This document contains no calculations or measurements, only machine-learned estimates of what each named method would give. Some random noise has been added.

The entry for Ni at a site normally held by Si in the first coordination shell of a vacant lattice site in silicon records the ML-estimated HSE06 neutral-pair binding energy (positive when the pair is more stable than its separate neutral parts) as 2.12 eV.
[ML-estimated HSE06] The pair dissociation energy (energy needed to split the neutral pair into isolated neutral defects) for the 1NN complex of Se substituting for P with W at a site normally held by In in InP (F-43m) is 0.3 eV.
The table lists the ML-estimated r2SCAN+rVV10 separation energy per unit area (after relaxation, impurity kept on the side that minimizes the energy) for the Ru(0001)-on-TaB(111) (CrB structure) interface carrying H at 0.20 monolayer coverage (remark: this method has passed no lab check, and failed one on pairs that react) as 4.8 J/m².
Based on ML-estimated HSE06, the binding energy (neutral pair relative to its separate neutral parts, positive if bound) for the 1NN complex of substitutional C on the W site with the Cl_Se substitutional defect in monolayer WSe2 is estimated at 2.40 eV.
Q: What is the ML-estimated r2SCAN work of separation for Pb(001) on Sn-ended Zr2SnC(0001) (211 MAX structure) with 8.7e14 H atoms per square centimetre where the two meet (remark: not checked against measurements)? A: 0.18 J/m2.
The segregation energy (energy change on moving the dopant from inside the semiconductor to its most stable interface site) that ML-estimated r2SCAN assigns to interstitial Pd at the buried interface of Ir (fcc)-covered SiGe(110) (remark: an idealized interface) is about -2.10 eV.
For one Ga atom in place of a host Si atom at the interface of Si(111) with an overlayer of Ti3Pt5 (remark: an idealized interface), the dopant segregation energy (best interface site relative to the semiconductor interior, negative if the interface is preferred) expected from ML-estimated r2SCAN is -1.2 eV.
For a system consisting of an interface between V2H and Si(001) containing B at a site normally held by Si (remark: an idealized interface), the ML-estimated r2SCAN energy of segregation (dopant at the optimal interface site minus dopant in the semiconductor) is -0.6 eV.
As for the NV complex in Si after capturing one Nb atom in an interstitial position, the interstitial trapping energy (energy before capture minus energy after, neutral charge states throughout) with ML-estimated HSE06 comes out at 3.4 eV.
In ML-estimated HSE06, the trap binding energy (last interstitial only, all species neutral, positive if trapped) associated with one B atom in an interstitial position attached to a cluster of two S substituted next to a vacancy in silicon is about 3.61 eV.
